According to ML-r2SCAN + spin-orbit coupling, GdK3As2S8 in P2, monoclinic has a k-linear spin-splitting coefficient of the valence band of 0.0732 eV Å. According to ML-r2SCAN + spin-orbit coupling, Li4B2O5 in C2/c, monoclinic has a k-linear spin-splitting coefficient of the valence band of 0.0000 eV Å. According to ML-r2SCAN + spin-orbit coupling, Ca6N2PCl3 in C2/m, monoclinic has a k-linear spin-splitting coefficient of the valence band of 0.0000 eV Å. At the ML-r2SCAN + spin-orbit coupling level, Ca3SeO6 in R-3, rhombohedral shows a k-linear spin-splitting coefficient of the valence band of 0.0000 eV Å. At the ML-r2SCAN + spin-orbit coupling level, BiCdSe2Br in C2/m shows a k-linear spin-splitting coefficient of the valence band of 0.0000 eV Å. At the ML-r2SCAN + spin-orbit coupling level, Fr2HgF4 in I4/mmm shows a k-linear spin-splitting coefficient of the valence band of 0.0000 eV Å. At the ML-r2SCAN + spin-orbit coupling level, SeCF in P21/c, monoclinic shows a k-linear spin-splitting coefficient of the valence band of 0.0000 eV Å. At the ML-r2SCAN + spin-orbit coupling level, AuRbPSe2Sb in C2/m, monoclinic shows a k-linear spin-splitting coefficient of the valence band of 0.0000 eV Å. According to ML-r2SCAN + spin-orbit coupling, Al3LiCs2F12 in P21, monoclinic has a k-linear spin-splitting coefficient of the valence band of 0.0791 eV Å. At the ML-r2SCAN + spin-orbit coupling level, AlF3 in Cmcm shows a k-linear spin-splitting coefficient of the valence band of 0.0000 eV Å. At the ML-r2SCAN + spin-orbit coupling level, Ga3Tl2YSbCl17 in P63, hexagonal shows a k-linear spin-splitting coefficient of the valence band of 0.0580 eV Å. According to ML-r2SCAN + spin-orbit coupling, ordered Rb0.5K0.5AlF4 in R-3, rhombohedral has a k-linear spin-splitting coefficient of the valence band of 0.0000 eV Å.